Estimates for ideal, clean interfaces

- tetragonal MnPd(001) grown on orthorhombic lead chloride (100): estimated r²SCAN+rVV10 (remark: this method failed a lab check: work of separation) work of separation 1.15 J/m²
- cubic zirconium carbide (100) grown on rhombohedral lanthanum aluminate (01-12): estimated r²SCAN+rVV10 (remark: this method failed a lab check: work of separation) work of separation 1.08 J/m²
- I4/mmm In(101) on Cmcm TaB(010): estimated r²SCAN+rVV10 work of separation 3.23 J/m²
- orthorhombic FeAl3Si2(110) grown on tetragonal molybdenum disilicide (101): estimated r²SCAN+rVV10 work of separation 3.09 J/m²
- orthorhombic titanium monoboride (101) grown on cubic copper(I) bromide (110): estimated r²SCAN+rVV10 (remark: this method failed a lab check: work of separation) work of separation 2.48 J/m²
- tetragonal SrZnF4(001) grown on tetragonal CsAgO(110): estimated r²SCAN+rVV10 work of separation 0.33 J/m²
- P63/mmc La(0001) on P42/mnm RuO2(110): estimated r²SCAN+rVV10 work of separation 4.78 J/m²
- hexagonal erbium(0001) grown on cubic zirconium dodecaboride (111): estimated r²SCAN+rVV10 work of separation 4.92 J/m²
- cubic FeCo(110) grown on orthorhombic hafnium disilicide (001): estimated r²SCAN+rVV10 work of separation 3.96 J/m²
- Fm-3m DyH2(111) on P6/mmm ZrB2(0001): estimated r²SCAN+rVV10 work of separation 3.13 J/m²
- Cmcm CaTi2O4(001) on F-43m BeSe(110): estimated r²SCAN+rVV10 (remark: this method failed a lab check: work of separation) work of separation 0.89 J/m²
- cubic actinium dihydride (110) grown on trigonal Mg3Nb6O11(0001): estimated r²SCAN+rVV10 (remark: this method failed a lab check: work of separation) work of separation 1.76 J/m²
- tetragonal iridium oxide (100) grown on orthorhombic AuSn4(001): estimated r²SCAN+rVV10 work of separation 1.96 J/m²
- tetragonal molybdenum disilicide (001) grown on hexagonal niobium nitride (10-11): estimated r²SCAN+rVV10 work of separation 3.46 J/m²
- strontium(111) on top of Sr-ended strontium zirconate (010): estimated r²SCAN+rVV10 (remark: this method failed a lab check: a work of adhesion's change between two substrates) work of separation 0.68 J/m²
- cubic potassium hexachlorostannate (100) grown on cubic cesium hexachlorostannate (100): estimated r²SCAN+rVV10 work of separation 0.23 J/m²
- tetragonal pentavanadium trisilicide (100) grown on hexagonal molybdenum phosphide (10-10): estimated r²SCAN+rVV10 work of separation 4.52 J/m²
- Fm-3m Pb(110) on P63/mcm Nb5N6(10-10): estimated r²SCAN+rVV10 work of separation 1.88 J/m²
- trigonal magnesium bromide (0001) grown on cubic gallium nitride (110): estimated r²SCAN+rVV10 work of separation 0.3 J/m²
- F-43m CuI(110) on Fm-3m PrN(100): estimated r²SCAN+rVV10 work of separation 0.4 J/m²
- orthorhombic dinickel silicide (001) grown on hexagonal potassium bismuthide (0001): estimated r²SCAN+rVV10 (remark: this method failed a lab check: work of separation) work of separation 0.99 J/m²
- Pa-3 CuS2(100) on Fd-3m CoAl2O4(100): estimated r²SCAN+rVV10 (remark: this method failed a lab check: work of separation) work of separation 1.09 J/m²
- monoclinic Nb6C5(11-1) grown on tetragonal CuAu(101): estimated r²SCAN+rVV10 work of separation 2.89 J/m²
- cubic gold(110) grown on hexagonal vanadium aluminum carbide (0001): estimated r²SCAN+rVV10 work of separation 3.55 J/m²